Machine-learning estimates, not calculations

* sinoite (disilicon dinitride oxide), sodium substituting for silicon neighboring iron substituting for silicon: estimated hybrid DFT (HSE06) E_bind for Fe_Si′ + Na_Si′′′ -> (Fe_Si-Na_Si)′′′′ (energy released on pairing) -1.48 eV
* cubic scandium oxide (Ia-3, no. 206), oxygen vacancy neighboring niobium substituting for scandium: ML-predicted hybrid DFT (HSE06) E_bind for Nb_Sc′ + V_O′ -> (Nb_Sc-V_O)′′ (energy released on pairing) 1.13 eV
* α-gallium nitride, interstitial carbon atom neighboring carbon substituting for nitrogen: ML-hybrid DFT (HSE06) E_bind for EF at midgap (energy released on pairing) 2.45 eV
* wurtzite ZnO (P63mc), Si on Zn's site next to Ti on Zn's site: ML-hybrid DFT (HSE06) E_bind for neutral pair from neutral constituents (energy released on pairing) -0.46 eV
* monoclinic zirconia, yttrium substituting for zirconium neighboring arsenic substituting for oxygen: ML-estimated hybrid DFT (HSE06) E_bind for As_O^{•••••} + Y_Zr′ -> (As_O-Y_Zr)^{••••} (energy released on pairing) 1.31 eV
* diamond cubic Si (Fd-3m), interstitial Co next to interstitial Si: ML-hybrid DFT (HSE06) E_bind for EF at the CBM (energy released on pairing) 1.71 eV
* HZO (Pc, no. 7), scandium substituting for hafnium neighboring gallium substituting for hafnium, ordered alloy: estimated hybrid DFT (HSE06) E_bind for Ga_Hf^{×} + Sc_Hf^{×} -> (Ga_Hf-Sc_Hf)^{×} (energy released on pairing) 0.82 eV
* 4H-silicon carbide, interstitial nickel atom neighboring aluminum substituting for silicon: ML-estimated hybrid DFT (HSE06) E_bind for EF at midgap (energy released on pairing) 0.4 eV
* theta-alumina, interstitial carbon atom neighboring silicon substituting for aluminum: ML-hybrid DFT (HSE06) E_bind for Si_Al^{•} + C_i′′ -> (Si_Al-C_i)′ (energy released on pairing) 1.89 eV
* c-boron arsenide, interstitial fluorine atom neighboring molybdenum substituting for boron: surrogate hybrid DFT (HSE06) E_bind for neutral pair from neutral constituents (energy released on pairing) 2.21 eV
* monoclinic hafnium oxide (P2_1/c, no. 14), interstitial carbon atom neighboring phosphorus substituting for hafnium: ML-predicted hybrid DFT (HSE06) E_bind for P_Hf^{•} + C_i′′ -> (P_Hf-C_i)′ (energy released on pairing) 2.85 eV
* diamond-cubic germanium, interstitial nitrogen atom neighboring substitutional arsenic: ML-estimated hybrid DFT (HSE06) E_bind for As_Ge^{•} + N_i′ -> (As_Ge-N_i)^{×} (energy released on pairing) 0.71 eV
* wurtzite AlN (P63mc), Lu on Al's site next to Si on Al's site: surrogate hybrid DFT (HSE06) E_bind for Lu_Al^{×} + Si_Al^{•} + e⁻ -> (Lu_Al-Si_Al)^{×} (energy released on pairing) 0.47 eV
* rutile germanium dioxide (P4_2/mnm, no. 136), manganese substituting for germanium neighboring chlorine substituting for oxygen: surrogate hybrid DFT (HSE06) E_bind for Cl_O^{•} + Mn_Ge′ -> (Cl_O-Mn_Ge)^{×} (energy released on pairing) 0.81 eV
* beta-silicon nitride, silicon-on-nitrogen antisite neighboring lithium substituting for silicon: surrogate hybrid DFT (HSE06) E_bind for Li_Si^{•} + Si_N^{••} -> (Li_Si-Si_N)^{•••} (energy released on pairing) 8.53 eV
* BN (F-43m), Ti on B's site next to interstitial Cu: ML-hybrid DFT (HSE06) E_bind for Ti_B^{•} + Cu_i^{••} -> (Ti_B-Cu_i)^{•••} (energy released on pairing) -0.98 eV
* rutile tin dioxide (P4_2/mnm, no. 136), niobium substituting for tin neighboring calcium substituting for tin: ML-predicted hybrid DFT (HSE06) E_bind for Ca_Sn^{×} + Nb_Sn^{•} -> (Ca_Sn-Nb_Sn)^{•} (energy released on pairing) 0.64 eV
* cubic aluminum arsenide, interstitial lithium atom neighboring zirconium substituting for aluminum: surrogate hybrid DFT (HSE06) E_bind for Zr_Al^{×} + Li_i^{•} -> (Zr_Al-Li_i)^{•} (energy released on pairing) 0.2 eV
* zircon-type hafnium silicate, titanium substituting for hafnium neighboring niobium substituting for hafnium: estimated hybrid DFT (HSE06) E_bind for Nb_Hf^{•} + Ti_Hf^{×} -> (Nb_Hf-Ti_Hf)^{•} (energy released on pairing) -0.02 eV
* cubic Y2O3 (Ia-3), F on O's site next to interstitial N: estimated hybrid DFT (HSE06) E_bind for F_O^{•} + N_i^{••} -> (F_O-N_i)^{•••} (energy released on pairing) -0.44 eV
* hexagonal lanthanum oxide (P-3m1, no. 164), interstitial lithium atom neighboring yttrium substituting for lanthanum: estimated hybrid DFT (HSE06) E_bind for Y_La^{×} + Li_i^{•} -> (Y_La-Li_i)^{•} (energy released on pairing) 0.21 eV
* cubic zinc sulfide, carbon substituting for sulfur neighboring boron substituting for zinc: ML-predicted hybrid DFT (HSE06) E_bind for EF at the CBM (energy released on pairing) 1.27 eV
* rutile (titanium dioxide), interstitial hydrogen atom neighboring tantalum substituting for titanium: ML-hybrid DFT (HSE06) E_bind for Ta_Ti^{×} + H_i^{×} -> (Ta_Ti-H_i)^{×} (energy released on pairing) 0.05 eV
* InGaZnO4 (P2/m), As on In's site next to B on Zn's site, an ordered alloy: ML-predicted hybrid DFT (HSE06) E_bind for EF at the CBM (energy released on pairing) 0.31 eV